README: all listed values are machine-learned estimates of what the stated method would give and should not be cited as calculations or measurements. Some random noise has been added.

If you need the full dissociation energy (cost of separating the cluster into a vacancy and individual dopants, all neutral) for a complex of one vacancy and one Bi and three Mg on adjoining lattice sites in Si, surrogate HSE06 gives 6.8 eV.
Surrogate HSE06 puts the binding energy (neutral pair relative to its separate neutral parts, positive if bound) for the nearest-neighbour pair of interstitial Al and substitutional W on the Ge site in SiGe (F-43m) at about 2.27 eV.
Applied to Ge (Fd-3m) containing one Co atom in an interstitial position and Ta occupying one Ge site as nearest neighbours, surrogate HSE06 gives the neutral-pair binding energy (positive when the pair is more stable than its separate neutral parts) as about 1.3 eV.
Turning to the Nb interstitial with the F_Si substitutional defect as its nearest neighbour in silicon, the surrogate HSE06 defect-pair binding energy (all species neutral, positive for attraction) amounts to about 2.62 eV.
Going by surrogate HSE06, the stepwise interstitial binding energy for a single Cu interstitial added to a vacancy decorated with two C on adjacent substitutional sites in germanium (remark: all defects neutral) should be 3.74 eV.
The association energy (energy released on pairing, with all species neutral) for the 1NN complex of Ta substituting for Si with interstitial H in SiGe, according to surrogate HSE06, is 1.4 eV.
Going by surrogate HSE06, the total binding energy (fully separated minus clustered, neutral charge states throughout) for a dopant-vacancy complex of composition GeS3V in Si (Fd-3m) should be 8.88 eV.
